# Surrogate-model predictions

According to ML-G0W0 with spin-orbit coupling, MgBeZn4Te6 in Cc has a predicted electronic band gap of 2.81 eV. According to ML-HSE, RbHg2F8 in P-1 has a predicted electronic band gap of 0.67 eV. At the ML-HSE level, Rb2VCl4F2 in C2/m shows a predicted electronic band gap of 3.04 eV. According to ML-HSE, Zn2IrTaO6 in P63/mmc has a predicted electronic band gap of 2.96 eV. According to ML-HSE, C9H9FeO2S in P-1 has a predicted electronic band gap of 3.61 eV. At the ML-HSE level, C17H16O2 in P21 shows a predicted electronic band gap of 3.85 eV. At the ML-HSE level, CsAgZrTe3 in P63mc shows a predicted electronic band gap of 0.39 eV. At the ML-HSE level, La2SrSnO6 in R-3 shows a predicted electronic band gap of 5.60 eV. At the ML-HSE level, RbMoSbO6 in Ima2 shows a predicted electronic band gap of 3.92 eV. According to ML-HSE, MnTiSe2 in Cmce has a predicted electronic band gap of 0.77 eV. According to ML-HSE, CsK2SrBr5 in Pnma has a predicted electronic band gap of 5.52 eV. At the ML-HSE level, SrLaAlGeO6 in P-1 shows a predicted electronic band gap of 5.37 eV.